Rough figures, taken from calculations and perturbed at random

crystal, space group, system, method, remark, result
HfZrO4, Pc, "nearest-neighbour pair of the Al_Hf substitutional defect and substitutional Y on the Zr site, an ordered alloy", approximate HSE06, the host may rearrange around Al_Hf–Y_Zr(0), binding energy (attraction positive) for Al_Hf(0) + Y_Zr(0) → Al_Hf–Y_Zr(0) 1.36 eV
bulk 2H-WS2, -, Nb_W-H_i pair, approximate HSE06, -, pair binding energy for a Fermi level at the valence band's top 0.88 eV
zinc-blende AlAs, F-43m, "Te on the As site next to an extra, interstitial H atom", approximate HSE06, -, binding energy of the neutral pair 2.05 eV
zinc-blende GaSb, -, Ga on the Sb sublattice in the first coordination shell of one H atom in an interstitial position, approximate HSE06, Ga_Sb(0) may not be converged, neutral-state association energy 1.57 eV
ZrSiO4, I41/amd, complex of fluorine replacing an oxygen atom and a hydrogen interstitial, approximate HSE06, -, binding energy (positive if they attract) (F_O(+1) + H_i(+1) → F_O–H_i(+2)) -0.64 eV
zinc-blende GaAs, -, gallium vacancy beside a selenium atom occupying an arsenic site, approximate HSE06, v_Ga can rearrange into a lower defect, binding energy for Se_As(+1) + v_Ga(-3) → Se_As–v_Ga(-2) 1.37 eV
zircon-type HfSiO4, -, F on O's site next to a vacancy of Si, approximate HSE06, F_O–v_Si can rearrange into a lower defect; v_Si(-4) may not be converged; v_Si can rearrange into a lower defect, binding energy (Fermi level at mid-gap) 3.33 eV
θ-Al2O3, -, N on O's site next to a vacancy of O, approximate HSE06, -, binding energy (positive if they attract) (Fermi level at the valence band's top) -1.92 eV